Surrogate-model predictions for possibly hypothetical materials (not calculations)

Zr₂Ni(211) deposited on MgS(100) / ML-r2SCAN+rVV10 (remark: this method failed a lab check) / work of separation: 1.5 J/m²
Ga3Bi3Se2SO18 (P312), neutral S vacancy, S-rich / ML-DFT-r2SCAN / formation energy: 9.1 eV
crystalline NbZr on amorphous Al2O3 with 4.5 O/nm² between them / ML-DFT-r2SCAN (remark: a learned potential made the glass) / unrelaxed work of separation: 2.6 J/m²
CaSrP2O7 (P-1), interstitial O / ML-r2SCAN with HSE06 band edges (remark: further charges may be stable) / transition level above valence band (0/-1): 2.6 eV
In₀.₈₁₂₅Ga₀.₁₈₇₅As₀.₃₇₅P₀.₆₂₅/In₀.₅₆₂₅Ga₀.₄₃₇₅As heterostructure on GaAs(110) / ML-HSE06 with spin–orbit coupling (remark: this method failed a lab check) / hole barrier from the first layer into the second: -0.3 eV
Ac3 Pt1 (P-31m) / ML-DFT-r2SCAN / estimated band gap: 0.0 eV
B2 K1 O6 Ta1 (Cc) / ML-DFT-r2SCAN / static dielectric constant: 12
Na5Mn3Sb2O10 (P1) / ML-r2SCAN+U (remark: without LO-TO splitting) / highest zone-center phonon frequency: 626 cm-1
amorphous N59Ti27La11Al3 oxide / ML-r2SCAN+rVV10 (remark: a learned potential made the glass) / formation energy: -2.1 eV/atom
Ni8 Pt2 Ru1 (C2/m) / ML-DFT-r2SCAN / formation energy: 0.0 eV/atom
Gd2 Pb1 Pd2 (P4/mbm) / ML-DFT-r2SCAN / estimated band gap: 0.0 eV
Cmc21 MoP2(111) on Pmn21 Ag3PSe4(010) / ML-r2SCAN+rVV10 with HSE06 band edges (remark: this method failed a lab check) / electron barrier: 0.6 eV
Ca5 Ir3 Y1 (100) (Amm2) / ML-DFT-r2SCAN / adsorption energy of OOH by r2SCAN: 1.3 eV
rutile-type MgF₂(101) covered by La(001) / ML-r2SCAN+rVV10 with HSE06 band edges / electron barrier: 1.8 eV
Ba2P2O7 (C2/c) / ML-r2SCAN+rVV10 / shear modulus: 26 GPa
PdBi₂/ML ZrNCl / ML-r2SCAN+rVV10 / unrelaxed work of separation: 0.3 J/m²
Ni1 P3 Pt4 Sr2 (P-4m2) / ML-DFT-r2SCAN / estimated band gap: 0.0 eV
Al2 La2 Si1 (Cmcm) / ML-DFT-PBEsol / formation energy: -0.6 eV/atom
Cu₃NbS₄(100) on Ag₂ZnSnS₄(001) / ML-r2SCAN+rVV10 with HSE06 band edges / valence offset (film less substrate): -0.5 eV
Cu1 Er3 La1 S7 (P6₃) / ML-DFT-r2SCAN (remark: without LO-TO splitting) / highest zone-center phonon frequency: 352 cm-1
FeSi2 (P6222), (10-12) surface / ML-DFT-r2SCAN / surface energy: 2.1 J/m2
Bi1 In1 O8 Sn2 (Immm) / ML-DFT-r2SCAN / mean linear thermal expansion at 300 K: 4 ppm/K
Ta (tantalum metal) (Im-3m), dilute solid solution of scandium / ML-DFT-r2SCAN / heat of solution from its element: 0.9 eV
Al4 B11 Be5 K1 O28 (P2), calculated at 300 K / ML-DFT-r2SCAN / isotopically pure lattice thermal conductivity: 20 W/(m K)